Estimates from a network trained on simulations for known or invented materials (not first-principles results)

Task: estimate the ML-r²SCAN result for Y2ScPt5Si2 (P4/mbm, no. 127).
Answer: product of electrical resistivity ρ and carrier mean free path λ 16.8 ×10⁻¹⁶ Ω m²